Surrogate-model predictions

When a complex of potassium incorporated on the hafnium sublattice and indium incorporated on the hafnium sublattice in monoclinic HfO2 is calculated with surrogate HSE06, the pair binding energy for (In_{Hf}-K_{Hf}) (q = -4) from In_{Hf} (q = -1) + K_{Hf} (q = -3) (isolated defects minus complex) is -0.39 eV.

When nickel diffusing interstitially in fluorite-type CaF2 (space group Fm-3m) (singly positive) is calculated with ML-r2SCAN, the migration barrier is 1.69 eV.

We ran estimated HSE06 on Nb migration by the vacancy mechanism in GaAs (space group F-43m) (zinc-blende, on Ga's site, paired with a vacancy of Ga, charge -1) and found that its migration barrier is 2.17 eV.

We ran surrogate HSE06 on a complex of niobium incorporated on the aluminum sublattice and lithium incorporated on the aluminum sublattice in α-Al2O3 and found that its pair binding energy for p-type limit, EF = Ev (isolated defects minus complex) is -0.4 eV.

When a complex of interstitial vanadium and zirconium incorporated on the boron sublattice in c-BN is calculated with surrogate HSE06, the pair binding energy for neutral pair from neutral constituents (isolated defects minus complex) is 2.52 eV.

When Li on Ge's site next to interstitial Be in diamond-cubic Ge (space group Fd-3m) is calculated with estimated HSE06, the pair binding energy for (Li_{Ge}-Be_{i}) (q = +1) from Li_{Ge} (q = -1) + Be_{i} (q = +2) (isolated defects minus complex) is 1.66 eV.

When a complex of titanium incorporated on the zirconium sublattice and copper incorporated on the zirconium sublattice in monoclinic ZrO2 (space group P2_1/c) is calculated with ML-HSE06 (remark: shallow levels aren't counted), the (−3/−4) charge transition level above the VBM is 4.4 eV.

We ran estimated HSE06 on a complex of yttrium incorporated on the lanthanum sublattice and carbon incorporated on the oxygen sublattice in hexagonal La2O3 (space group P-3m1) (remark: shallow levels aren't counted) and found that its acceptor ionization energy (0/−1) is 3.24 eV.

We ran ML-r2SCAN on Zr migration by the interstitial mechanism in Si (space group Fd-3m) (diamond-cubic, charge 0) and found that its migration barrier is 2.22 eV.

We ran estimated HSE06 on As on N's site next to Br on N's site in wurtzite AlN (space group P63mc) (remark: shallow levels aren't counted) and found that its (+3/+2) charge transition level below the CBM is 5.05 eV.

We ran surrogate HSE06 on a complex of tin incorporated on the indium sublattice and nitrogen incorporated on the phosphorus sublattice in InP (remark: shallow levels aren't counted) and found that its acceptor ionization energy (0/−1) is 1.33 eV.

We ran ML-predicted HSE06 on a complex of sodium incorporated on the tin sublattice and beryllium incorporated on the tin sublattice in alpha-SnO (space group P4/nmm) and found that its pair binding energy for (Be_{Sn}-Na_{Sn}) (q = -1) from Be_{Sn} (q = 0) + Na_{Sn} (q = -1) (isolated defects minus complex) is 0.36 eV.